Neither calculated nor measured, every value below is a machine-learned model's estimate of what the named method would find. Some random noise has been added.

Density functional theory with surrogate r²SCAN puts the bulk-to-interface segregation energy for beryllium on the Ge sublattice at the buried interface of Hf5Si3 (Mn5Si3 type)-covered Ge(110) (remark: an idealized interface) at about -1.2 eV.
Entry for Pd2Ge on SiGe(100) with the N_i defect at the interface (remark: an idealized interface): surrogate r²SCAN segregation energy = about -1.82 eV.
In the surrogate r²SCAN description of an interface between Na and SiGe(100) containing the chromium interstitial (remark: an idealized interface), the segregation energy is about -1.6 eV.
Here the minimum segregation energy (interface minus semiconductor interior, at the most favourable site) for interstitial cobalt at the interface that Ge(100) forms with LaSi (FeB type) (remark: an idealized interface) is given by surrogate r²SCAN as -1.4 eV.
